Formula & Functional & Remark & ΔE$_f$ [eV/atom] \\
\hline
Co$_{22}$Sb$_{13}$S$_{65}$ glass & ML-r²SCAN+D3 & a learned potential made the glass & -0.45 \\
amorphous Si14Ga9S50Te27 & ML-r²SCAN+D3 & a learned potential made the glass & -0.37 \\
Ge$_{21}$Te$_{13}$Se$_{66}$ glass & ML-r²SCAN+D3 & a learned potential made the glass & -0.09 \\
amorphous Al57La37Si6 oxide & ML-r²SCAN & a learned potential made the glass & -3.36 \\
Sc$_{0.47}$Si$_{0.47}$La$_{0.06}$O$_{1.535}$N$_{0.133}$ glass & ML-r²SCAN & a learned potential made the glass & -3.15 \\
As$_{24}$Sb$_{38}$Te$_{38}$ glass & ML-r²SCAN+D3 & a learned potential made the glass & 0.04 \\
Ga$_5$Ge$_{28}$Si$_{11}$Te$_{31}$S$_{25}$ glass & ML-r²SCAN+D3 & a learned potential made the glass & -0.18 \\
65MgO·21Al$_2$O$_3$·6.4Ta$_2$O$_5$·7.6SiO$_2$ glass & ML-r²SCAN & a learned potential made the glass & -2.98 \\
amorphous Si48Sc23Y15Sr14 oxynitride with 21% N & ML-r²SCAN & a learned potential made the glass & -2.89 \\
Ge$_{28}$As$_{22}$Sb$_{11}$S$_{39}$ glass & ML-r²SCAN+D3 & a learned potential made the glass & -0.08 \\
Si$_{0.95}$Sr$_{0.05}$O$_{1.517}$N$_{0.289}$ glass & ML-r²SCAN & a learned potential made the glass & -2.57 \\
70.1SiO$_2$·29.9La$_2$O$_3$ glass & ML-r²SCAN & a learned potential made the glass & -3.34 \\
amorphous Si43Ta39Y18 oxynitride with 29% N & ML-r²SCAN & a learned potential made the glass & -2.47 \\
Ge$_{10}$Se$_{29}$S$_{61}$ glass & ML-r²SCAN+D3 & a learned potential made the glass & -0.01 \\
Si$_{0.69}$La$_{0.18}$Sc$_{0.13}$O$_{1.483}$N$_{0.241}$ glass & ML-r²SCAN & a learned potential made the glass & -2.87 \\
74.9SiO$_2$·12.3Al$_2$O$_3$·4.7La$_2$O$_3$·8.2TiO$_2$ glass & ML-r²SCAN & a learned potential made the glass & -3.03 \\
Si$_{0.52}$Y$_{0.27}$Sr$_{0.21}$O$_{0.845}$N$_{0.54}$ glass & ML-r²SCAN & a learned potential made the glass & -2.50 \\
Ge$_{12}$Sb$_8$Se$_{41}$S$_{39}$ glass & ML-r²SCAN+D3 & a learned potential made the glass & -0.07 \\
Si$_{0.7}$Y$_{0.3}$O$_{1.255}$N$_{0.396}$ glass & ML-r²SCAN & a learned potential made the glass & -2.68 \\
amorphous Si16Sb7Te55S22 & ML-r²SCAN+D3 & a learned potential made the glass & -0.15 \\
amorphous As81Ti15Al4 oxide & ML-r²SCAN & a learned potential made the glass & -2.04 \\
70.9MgO·14.3La$_2$O$_3$·8SiO$_2$·6.9TiO$_2$ glass & ML-r²SCAN & a learned potential made the glass & -3.09 \\
Ge$_5$As$_{16}$Se$_{68}$S$_{11}$ glass & ML-r²SCAN+D3 & a learned potential made the glass & 0.00 \\
Ga$_{10}$Sb$_{26}$Te$_{49}$Se$_{15}$ glass & ML-r²SCAN+D3 & a learned potential made the glass & -0.12 \\
Ge$_{32}$Sb$_{14}$S$_{54}$ glass & ML-r²SCAN+D3 & a learned potential made the glass & -0.19 \\
amorphous As37Ge19Se32Te12 & ML-r²SCAN+D3 & a learned potential made the glass & 0.00 \\
Si$_7$As$_6$Sb$_{10}$S$_{77}$ glass & ML-r²SCAN+D3 & a learned potential made the glass & -0.14 \\
La$_{0.6}$Si$_{0.4}$O$_{1.035}$N$_{0.443}$ glass & ML-r²SCAN & a learned potential made the glass & -2.80 \\
97.4GeO$_2$·2.6Y$_2$O$_3$ glass & ML-r²SCAN & a learned potential made the glass & -2.16 \\
Ge$_4$Sb$_{15}$Te$_{81}$ glass & ML-r²SCAN+D3 & a learned potential made the glass & 0.06 \\
amorphous Ta87S7Si6 oxide & ML-r²SCAN & a learned potential made the glass & -2.80 \\
89SiO$_2$·11TiO$_2$ glass & ML-r²SCAN & a learned potential made the glass & -2.94 \\